Nb₅B₆ (010) (Cmmm)/InAs (110) (F4̄3m) | ML-r2SCAN+rVV10 with HSE06 band edges (remark: this method failed a lab check) | electron barrier: -0.28 eV
P4/mmm TiAl(110) on P3121 Te(10-10), fit 2 | ML-r2SCAN+rVV10 with HSE06 band edges (remark: this method failed a lab check) | electron barrier: 0.32 eV
W (110) (Pm3̄n)/ZnWO₄ (010) (P2/c) | ML-r2SCAN+rVV10 with HSE06 band edges (remark: this method failed a lab check) | electron barrier: 0.31 eV
I41md NbP(001) on Fdd2 Sr3P4(010) | ML-r2SCAN+rVV10 with HSE06 band edges (remark: this method failed a lab check) | electron barrier: 0.57 eV
Co₂Si (101) (Pnma)/Ca₃VN₃ (010) (Cmcm) | ML-r2SCAN+rVV10 with HSE06 band edges (remark: this method failed a lab check) | electron barrier: 0.96 eV
HfN (100) (Fm3̄m)/BeSe (110) (F4̄3m) | ML-r2SCAN+rVV10 with HSE06 band edges (remark: this method failed a lab check) | electron barrier: 1.02 eV
W₂C (010) (Pbcn)/Na₂PtO₂ (010) (Immm) | ML-r2SCAN+rVV10 with HSE06 band edges (remark: this method failed a lab check) | electron barrier: 1.42 eV
Ir₃Si (001) (I4/mcm)/RuIn₃ (100) (P4₂/mnm) | ML-r2SCAN+rVV10 with HSE06 band edges (remark: this method failed a lab check) | electron barrier: 0.16 eV
ThTe (111) (Pm3̄m)/CaS (100) (Fm3̄m) | ML-r2SCAN+rVV10 with HSE06 band edges (remark: this method failed a lab check) | electron barrier: 0.23 eV
P6222 TaGe2(0001) on Fm-3m Cs2ZrCl6(100) | ML-r2SCAN+rVV10 with HSE06 band edges (remark: this method failed a lab check) | electron barrier: 1.20 eV
Re (0001) (P6₃/mmc)/MoO₃ (100) (Pnma) | ML-r2SCAN+rVV10 with HSE06 band edges (remark: this method failed a lab check) | electron barrier: 0.19 eV
Im-3m Nb(110) on P21/m ZrSe3(001) | ML-r2SCAN+rVV10 with HSE06 band edges (remark: this method failed a lab check) | electron barrier: -0.05 eV
Pd (111) (Fm3̄m)/KHgF₃ (100) (Pm3̄m) | ML-r2SCAN+rVV10 with HSE06 band edges (remark: this method failed a lab check) | electron barrier: 0.84 eV
Mo₃Te₄ (011̄2) (R3̄)/KBr (100) (Fm3̄m) | ML-r2SCAN+rVV10 with HSE06 band edges (remark: this method failed a lab check) | electron barrier: 3.36 eV
Fm-3m Ag(110) on F-43m AlSb(110) | ML-r2SCAN+rVV10 with HSE06 band edges (remark: this method failed a lab check) | electron barrier: 1.06 eV
Er (0001) (P6₃/mmc)/CaO (100) (Fm3̄m) | ML-r2SCAN+rVV10 with HSE06 band edges (remark: this method failed a lab check; 4f levels left out) | electron barrier: 0.74 eV
I4/mcm Nb5Si3(110) on Pa-3 MgSe2(110) | ML-r2SCAN+rVV10 with HSE06 band edges (remark: this method failed a lab check) | electron barrier: 1.09 eV
Cr (111) (Im3̄m)/CoAl₂O₄ (100) (Fd3̄m) | ML-r2SCAN+rVV10 with HSE06 band edges (remark: this method failed a lab check) | electron barrier: 2.75 eV
Pm-3m NbIr3(110) on I41/a CaMoO4(001) | ML-r2SCAN+rVV10 with HSE06 band edges (remark: this method failed a lab check) | electron barrier: 0.68 eV
P4/mmm TiAl(110) on P21/m PbTi3O7(001) | ML-r2SCAN+rVV10 with HSE06 band edges (remark: this method failed a lab check) | electron barrier: 0.55 eV
I41/amd Mo2N(101) on P-4m2 InGaP2(100) [zincblende (110)] | ML-r2SCAN+rVV10 with HSE06 band edges (remark: this method failed a lab check) | electron barrier: 0.96 eV
Th (110) (Fm3̄m)/AlN (101̄0) (P6₃mc), lattice match 2 | ML-r2SCAN+rVV10 with HSE06 band edges (remark: this method failed a lab check) | electron barrier: 2.34 eV
NbPd₃ (001) (I4/mmm)/GeAsSe (001) (Pnna) | ML-r2SCAN+rVV10 with HSE06 band edges (remark: this method failed a lab check) | electron barrier: 1.17 eV
Mg (0001) (P6₃/mmc)/Al₄C₃ (0001) (R3̄m) | ML-r2SCAN+rVV10 with HSE06 band edges (remark: this method failed a lab check) | electron barrier: 0.74 eV
Pm-3m Pd3Sn(100) on Fm-3m MgO(100) | ML-r2SCAN+rVV10 with HSE06 band edges (remark: this method failed a lab check) | electron barrier: 3.91 eV
Sb (0001) (R3̄m)/FeS₂ (100) (Pa3̄) | ML-r2SCAN+rVV10 with HSE06 band edges (remark: this method failed a lab check) | electron barrier: 0.52 eV
Nb₃Al₂C (100) (P4₁32)/RbAlF₄ (001) (P4/mbm) | ML-r2SCAN+rVV10 with HSE06 band edges (remark: this method failed a lab check) | electron barrier: 2.67 eV
In (110) (Fm3̄m)/CdS (110) (F4̄3m) | ML-r2SCAN+rVV10 with HSE06 band edges (remark: this method failed a lab check) | electron barrier: 0.30 eV
Ni (111) (Fm3̄m)/Ca₂Al₂O₅ (110) (Ima2) | ML-r2SCAN+rVV10 with HSE06 band edges (remark: this method failed a lab check) | electron barrier: 3.29 eV
Fd-3m SrPd2(100) on Fm-3m LiF(100) | ML-r2SCAN+rVV10 with HSE06 band edges (remark: this method failed a lab check) | electron barrier: 4.60 eV
P63/mmc TaS2(0001) on Fm-3m Mg2Sn(110) | ML-r2SCAN+rVV10 with HSE06 band edges (remark: this method failed a lab check) | electron barrier: 0.02 eV
Au (111) (Fm3̄m)/Mg₂PN₃ (100) (Cmc2₁) | ML-r2SCAN+rVV10 with HSE06 band edges (remark: this method failed a lab check) | electron barrier: 4.00 eV